# ML estimates (not calculations)

* orthorhombic calcium protactinium nitride Ca2PaN3 in Pca21: ML-r2SCAN meta-GGA net magnetization 0.000 μ_B/atom
* rhombohedral yttrium actinium oxide YAcO3 in R3c: ML-r2SCAN meta-GGA ⟨ħω_LO⟩ 61.0 meV
* Hf3MoSe8 in R-3m: ML-r2SCAN+rVV10 spin polarization at EF 37 %
* triclinic Cr2WSiO6 in P1, at 300 K: ML-r2SCAN+U κL 8.0 W m-1 K-1
* rhombohedral Hf3MgZr6InPd7 in R-3m: ML-r2SCAN meta-GGA cohesive energy of the solid 5.40 eV/atom
* orthorhombic calcium molybdenum boride CaMo2B6 in Immm: ML-r2SCAN meta-GGA hyperbolic bandwidth 0.000 eV
* monoclinic silver nickel niobium oxide Ag3NiNbO5 in C2/m: ML-r2SCAN+U energy separation to the next valence band of the same spin 0.046 eV
* orthorhombic IrSr intermetallic in Pnma: ML-r2SCAN meta-GGA stiffness coefficient c12 48 GPa
* La4Ti2Mn9Si3 in I4/mmm: ML-r2SCAN meta-GGA interband contribution to ε2 at 5 eV 7.99
* Sr3HfAl6P3S3 in P1: ML-r2SCAN meta-GGA interband contribution to ε2 at 0.5 eV 8.7
* tetragonal TaIr intermetallic in P4/mmm, (100) face: ML-r2SCAN meta-GGA directionally averaged tensile surface stress 2.02 N/m
* amorphous In10Ta9Se81 (at.%): ML-r2SCAN+rVV10 (remark: a learned potential made the glass) mean coordination number ⟨r⟩ 2.9